# A fitted model's guesses for materials that may not exist (not first-principles results)

With ML-DFT-r2SCAN, we obtain for Y4Zn6GaGePd6Rh2 (#11) an estimated energy band gap of 0.00 eV.
With ML-r2SCAN+U, we obtain for Tl3SF5 (#65) a K0 of 27.5 GPa.
Calculations on a neutral Ti vacancy in TiAu4 (I4/m) (Ti-rich) with ML-DFT-r2SCAN yield an E_form of 2.13 eV.
With ML-r2SCAN with HSE06's shift, we obtain for amorphous In64As26W10 oxide (remark: a learned potential made the glass; this method failed a lab check) an estimated E_Tauc of 3.25 eV.
With ML-r2SCAN+rVV10, we obtain for the (110) surface of PbNd2Si2Se8 (C2/c) (remark: 4f levels left out) an E_vac − E_VBM of 5.66 eV.
With ML-r2SCAN+rVV10 with HSE06 band edges, we obtain for monoclinic AlNbO4 (001) on hexagonal CuAlO2 (11-20) a valence-band edge of AlNbO4 above that of CuAlO2 of -2.60 eV.
With ML-r2SCAN with HSE06 band edges, we obtain for Eu on top of AlN (0001) (remark: this method failed a lab check) an n-SBH of 1.76 eV.
Calculations on Ba12Te2S5O5 (#12) with ML-HSE06+D3 yield a static k value of 18.1.
With ML-r2SCAN with HSE06's shift, we obtain for amorphous Ge18S51Sb22Te9 (remark: a learned potential made the glass; this method failed a lab check) an estimated E_Tauc of 1.50 eV.
With ML-DFT-HSE06, we obtain for Ge incorporated on the Si sublattice (Ge_Si) in KNa2YSi6O15 (#74) (remark: further charges may be stable) an acceptor level (0/-1) above Ev of 5.77 eV.
With ML-r2SCAN with HSE06 band edges, we obtain for Ta incorporated on the Ti sublattice (Ta_Ti) in TiAs2O7 (#15) (under the most favorable growth conditions for the defect) (remark: further charges may be stable) a defect formation energy E^f for a mid-gap Fermi level of -0.30 eV.
With ML-r2SCAN with HSE06's shift, we obtain for amorphous La68B32 oxynitride with 12% N (remark: a learned potential made the glass; this method failed a lab check) an estimated E_Tauc of 4.21 eV.